Ba2MgP2 (space group Ibam, no. 72) by ML-HSE => predicted energy band gap 1.5 eV
bismuth niobate (BiNbO4) (space group C2/c, no. 15) by ML-HSE => predicted energy band gap 3.8 eV
AgBi2TaS2O10 (space group P-1, no. 2) by ML-DD-r²SCANH with spin-orbit coupling => predicted energy band gap 4.0 eV
NaCaAlF6 (space group P321) by ML-HSE => predicted energy band gap 9.7 eV